Estimates, from a fitted model

For each compound: ML-estimated T_m [K]; ML-estimated Debye temperature [K]; ML-estimated highest phonon frequency [cm^-1]; ML-estimated volume per atom [Å³ per atom]; ML-estimated hardness [gigapascals]
Cd2Ni | 893, 235, 203, 18.07, 2.9
EuTb₂O₄ | 2291, 363, 544, 15.11, 7.9
Er₂₆Ru₈Pb₉ | 1484, 188, 201, 24.9, 3.5
Rb4NdAlF10 | 1148, 273, 566, 18.10, 1.8
Cs₃F₆Nd | 1178, 177, 387, 24.2, 1.3
K2LiInTeSe2 | 976, 177, 338, 30.5, 1.2
ZrAu | 1896, 267, 178, 19.63, 3.0
Br₇O | 267, 110, 651, 32.0, 0.70
Al₅Si₂I₃O₁₀ | 1530, 385, 1161, 17.40, 6.6
KCl₀.₁₁Br₀.₈₉ | 966, 175, 140, 35.4, 0.078
Eu2La5Ni4Pb4 | 1187, 166, 192, 26.6, 2.3
Mg₂Ir | 1402, 312, 324, 17.18, 4.9
CsP₂ | 950, 158, 583, 33.7, 1.7
Ag₀.₅₅Cs₀.₄₅Cl | 698, 134, 212, 29.3, 0.31
Y₄Sn₃ | 1848, 261, 201, 28.0, 3.1
Na3DyI6 | 824, 126, 177, 39.0, 0.60
Pb₀.₇₉₆₈Pd₀.₁₉₉₂O₀.₉₇₆F₀.₀₂₈ | 1143, 178, 579, 17.81, 2.4
Ta₂Cd₄O₉ | 1790, 340, 776, 12.81, 5.8
Cs₃BiBr₆ | 865, 109, 160, 42.3, 0.47
SrGa₂SiO₆ | 1782, 507, 1004, 12.04, 10
Ca₂Nd₂Fe₄O₁₁ | 1853, 490, 689, 11.84, 7.4
SiC₃O₅ | 466, 266, 2053, 16.98, 3.4
RbH₂ | 642, 207, 1410, 20.9, 1.0
Ni₂Al | 1498, 439, 358, 11.57, 5.5